Surrogate-model predictions

At the surrogate r2SCAN level, diffusion of interstitial Co in 3C-SiC (space group F-43m, cubic) (+2 charge state) shows a migration barrier of 2.44 eV.

According to ML-estimated r2SCAN, Va_In-mediated Ta_In diffusion in bixbyite In2O3 (space group Ia-3, cubic) (-1 charge state) has a migration barrier of 3.14 eV.

According to ML-estimated r2SCAN, Ge migration by the interstitial mechanism in CaF2 (space group Fm-3m) (fluorite-type, charge 0) has a migration barrier of 0.81 eV.